Learned estimates of DFT results for known or invented materials (not calculations)

## Hf5Nb35Pd32Pt8 [I-4m2]
ML-r²SCAN results
plasma frequency ωp: 3.10 eV

## La₁₈Tl₄Co₉S₅ [P1]
ML-r²SCAN results
plasma frequency ωp: 1.05 eV

## MgV₈Cr₆SiAu₆ [Amm2]
ML-r²SCAN results
plasma frequency ωp: 2.14 eV

## Hf₂AuP [R3̄m]
ML-r²SCAN results
plasma frequency ωp: 3.59 eV

## Ta4Ru5O [P4/mmm]
ML-r²SCAN results
plasma frequency ωp: 3.79 eV

## TaAl5Cu8Ge [C2/m]
ML-r²SCAN results
plasma frequency ωp: 4.21 eV

## Ac₃Y₂In₄Ni₄ [Amm2]
ML-r²SCAN results
plasma frequency ωp: 2.72 eV

## Ta₃Ti₂Al₅Fe₃ [C2/m]
ML-r²SCAN results
plasma frequency ωp: 2.01 eV

## Sb2Pt3As4Al [R3]
ML-r²SCAN results
plasma frequency ωp: 3.12 eV

## Ba3Ag2Zn [P4/mmm]
ML-r²SCAN results
plasma frequency ωp: 4.09 eV

## Zr₃MnSi₂ [Pnma]
ML-r²SCAN results
plasma frequency ωp: 1.66 eV

## Hf₉Ti₅Tc₄Ir₆ [P4/mmm]
ML-r²SCAN results
plasma frequency ωp: 3.38 eV

## Li3Au2Ge2 [I-4]
ML-r²SCAN results
plasma frequency ωp: 4.63 eV

## Ca₅Ga₂Al [I4/mcm]
ML-r²SCAN results
plasma frequency ωp: 2.30 eV

## Mo10Ge7 [P-31m]
ML-r²SCAN results
plasma frequency ωp: 2.75 eV

## Zr₁₃Zn₁₀Cr₃Ag₂ [Cc]
ML-r²SCAN results
plasma frequency ωp: 1.46 eV